F10 Zn1 Zr2 (C2/c) was studied in ML-r2SCAN, where its Debye temperature equals 379 K.